These notes report only estimates from a machine-learned model of what the named methods would give, not calculations or measurements. Some random noise has been added.

With exchange and correlation described by estimated r2SCAN, the segregation energy for Al occupying one Si site where amorphous Y0.9Hf0.1O1.55 meets SiGe3(001) (remark: an idealized interface; a learned potential made the glass) is -1.0 eV.
Evaluating the dopant segregation energy (positive if the dopant prefers the semiconductor interior to every interface site) for Zr at an interstitial site at the interface of Si(001) with an overlayer of EuSi2 (remark: an idealized interface) with estimated r2SCAN gives about -2.9 eV.
Result for the Pt3Si/SiGe(110) heterointerface hosting one Sc atom in an interstitial position (remark: an idealized interface), estimated r2SCAN level, segregation energy (dopant energy at the best interface site minus that inside the semiconductor): -2.9 eV.
The short answer is that the estimated r2SCAN segregation energy per atom (most stable interface position minus a position inside the semiconductor) for N on the Si sublattice at the buried interface of W-covered Si(001) (remark: an idealized interface) is about -1.6 eV.
According to estimated r2SCAN, the interface segregation energy (referenced to the dopant inside the semiconductor, negative if the best interface site attracts it) for one vanadium atom in an interstitial position at the boundary between Si(111) and a film of ZrCu5 (remark: an idealized interface) equals -1.31 eV.
For N at an interstitial site at the boundary between Si(110) and a film of RuO2 (remark: an idealized interface), the segregation energy (best interface site versus semiconductor bulk, negative values favour pile-up) at the estimated r2SCAN level of theory is about -1.97 eV.
Using estimated r2SCAN, we find that the segregation energy (best interface site versus semiconductor bulk, negative values favour pile-up) for the Au_i defect at the interface that Si(111) forms with CaAl2 (remark: an idealized interface) is -2.68 eV.
When the Pt interstitial at the interface of Re (hcp) on SiGe(001) (remark: an idealized interface) is treated with estimated r2SCAN, the segregation energy (dopant energy at the best interface site minus that inside the semiconductor) is -2.34 eV.
The short answer is that the estimated r2SCAN bulk-to-interface transfer energy (dopant energy at the best interface site minus that in the semiconductor) for an interface between amorphous La0.9Ga0.1O1.5 and SiGe(001) containing Hf at an interstitial site (remark: an idealized interface; a learned potential made the glass) is -7.1 eV.
Q: What is the estimated r2SCAN segregation energy (dopant energy at the best interface site minus that inside the semiconductor) for the N interstitial at the interface of Ir (fcc) on Si(111) (remark: an idealized interface)? A: about -1.18 eV.
For the NiAs2/Si(001) interface with Te on the Si sublattice (remark: an idealized interface), the dopant segregation energy (best interface site relative to the semiconductor interior, negative if the interface is preferred) expected from estimated r2SCAN is -1.6 eV.
The entry for the Cr3Ge/Ge(111) interface with Ag at an interstitial site (remark: an idealized interface) records the estimated r2SCAN interfacial dopant segregation energy as -2.3 eV.
The short answer is that the estimated r2SCAN segregation energy (minimum dopant energy over interface sites minus its energy within the semiconductor) for an extra B atom between lattice sites at the Si(111) face beneath a layer of Nb3Ge (A15) (remark: an idealized interface) is -3.64 eV.
Note that the estimated r2SCAN interfacial segregation energy for Ga occupying one Si site at the junction of Gd3Si5 (AlB2 type with ordered vacancies) and Si(110) (remark: an idealized interface) is -0.9 eV.
Entry for a single Sn atom replacing Si where TiCu (relaxed from COD 1524654) meets Si(001) (remark: an idealized interface): estimated r2SCAN interface segregation energy = -0.7 eV.
For an interstitial Zn atom at the interface of amorphous In0.9P0.1O1.6 on Si(001) (remark: an idealized interface; a learned potential made the glass), estimated r2SCAN gives the segregation energy (dopant energy at the best interface site minus that inside the semiconductor) as about -1.5 eV.
For the bulk-to-interface transfer energy (dopant energy at the best interface site minus that in the semiconductor) for Na at an interstitial site at the interface of BaSi on Si(001) (remark: an idealized interface), the estimated r2SCAN value is -1.8 eV.
